Estimates, from a fitted model

Columns: ML-estimated volume per atom [Å³]; ML-estimated enthalpy of formation [eV per atom]; ML-estimated highest optical phonon frequency [meV]
Li19P2I10O9 (P-1, no. 2), 19.78 -1.9 116
LuPRh3, 15.03 -1.0 45.4
CsMnHB3O10, 13.58 -1.9 251
Ba2MnSnO6 (P2_1/c, no. 14), 13.51 -2.5 84.2
GdSr1.6Ba0.4Cu3O6.1, 13.54 -2.2 75.1
CuH5Ge3SBrN3, 14.86 -0.28 296
As2Fe3La (P6/mmm, no. 191), 16.53 -0.60 33.9
Cd3P4H12O16N2, 10.17 -1.5 346